| formula | space group | case | theory | remark | result |
|---|---|---|---|---|---|
| Pd | - | dilute La impurity | ML-r2SCAN | - | enthalpy of solution from the pure element -2.61 eV |
| amorphous SiO2/HfO2 stack with an oxide layer whose cations are 75% silver and 25% niobium | - | - | ML-r2SCAN | a learned potential made the glass; this method failed a lab check; the HfO2 is largely crystalline | Vth shift -0.860 V |
| AlSi3Ru2O18 | C2/m | - | ML-HSE06 | - | enthalpy of formation -1.63 eV/atom |
| SrLaInO4 | Pca21, no. 29 | Mg substitutional on In | ML-r²SCAN with HSE06 band edges | further charges may be stable | transition level ε(0/-1) measured from the VBM 0.93 eV |
| La2AlZnNiIr | R3m, no. 160 | - | ML-r2SCAN | - | plasma frequency ωp 3.39 eV |
| rhombohedral KDyS2(10-11) on rhombohedral KLaO2(10-14), lattice match 2 | - | - | ML-r²SCAN+rVV10 with HSE06 band edges | 4f levels left out | barrier height for holes going from KDyS2 to KLaO2 -0.13 eV |
| Ba2Mn2BF11 | Cmc21, no. 36 | - | ML-HSE06 | - | high-frequency dielectric constant 2.16 |
| NbNiGe(2 1 0) | Pnma, no. 62 | - | ML-RPBE | - | RPBE ΔE_ads(*N) -0.70 eV |
| Au8Ge3In3 | C2/m, no. 12 | - | ML-r2SCAN | - | estimated band-gap energy 0.00 eV |
| MgS | Cmcm, no. 63 | vacant S site | ML-r²SCAN+rVV10 with HSE06 band edges | further charges may be stable | transition level ε(+1/0) measured from the VBM 2.43 eV |
| Cu(111) contact to 1L-PbI2 | - | - | ML-r²SCAN+rVV10 with HSE06 band edges | this method failed a lab check | electron barrier height -0.14 eV |
| BaZnAs2O7 | Cmcm, no. 63 | - | ML-r2SCAN | - | r2SCAN electronic dielectric constant 3.18 |
| Tb2Fe3Al | R-3m, no. 166 | - | ML-r²SCAN, quasi-harmonic to first order | - | average linear CTE at 300 K (r2SCAN) 12.0 10⁻⁶/K |
| Na3Bi2O6(0 0 1) | P2, no. 3 | from the bulk band edges | ML-HSE06 | - | ionisation energy 5.22 eV |
| Ga0.3125In0.6875Sb–Al0.1875In0.8125P heterointerface, pseudomorphic on InP(001) | - | - | ML-HSE06 + spin-orbit coupling | this method failed a lab check | barrier height for holes going from In0.6875Ga0.3125Sb to In0.8125Al0.1875P 1.54 eV |
| K6Sb2Se | C2/c | (111) surface | ML-r²SCAN+rVV10 | - | ionisation energy 2.20 eV |